Estimates for ideal, clean interfaces

{"formula": "La2O3(0001) (P-3m1) covered by BaI2(001) (Pnma)", "xc": "estimated r2SCAN+rVV10", "ideal work of separation (W_sep) [J m-2]": 0.54}
{"formula": "Ni(111)/NbB(010)", "xc": "estimated r2SCAN+rVV10", "remark": "this method has passed no lab check, and failed one on pairs that react", "separation work [J m-2]": 4.66}
{"formula": "Cd(0001)/OsO2(101)", "xc": "estimated r2SCAN+rVV10", "remark": "this method has passed no lab check, and failed one on pairs that react", "separation work [J m-2]": 1.16}
{"formula": "Cs2PbCl6(110) (Fm-3m) covered by FeB(110) (Pnma)", "xc": "estimated r2SCAN+rVV10", "remark": "this method failed a lab check: work of separation", "ideal work of separation (W_sep) [J m-2]": 0.9}